Machine-learning estimates, not calculations

crystal & symmetry & case & theory & energy barrier for diffusion (excluding formation) [eV] \\
\hline
Cu2O & Pn-3m & P interstitial in the +1 charge state, cuprite & ML-predicted HSE06 & 0.94 \\